Estimated by a model fitted to DFT

- low quartz (SiO₂), (Sb_{Si}–Fᵢ) defect complex: ML-HSE06 hybrid DFT (remark: shallow levels aren't counted) E_CBM - E(0/-2) 1.87 eV
- monoclinic ZrO₂, (Be_{Zr}–Zn_{Zr}) defect complex: estimated HSE06 hybrid DFT (remark: shallow levels aren't counted) E_CBM - E(-2/-4) 3.14 eV
- β-Ga2O3 in C2/m, In on Ga's site next to Mo on Ga's site: ML-predicted HSE06 hybrid DFT (remark: shallow levels aren't counted) E_CBM - E(+1/0) 1.04 eV
- rutile GeO₂, (N_{O}–Sr_{Ge}) defect complex: surrogate HSE06 hybrid DFT (remark: shallow levels aren't counted) E_CBM - E(-1/-2) 1.9 eV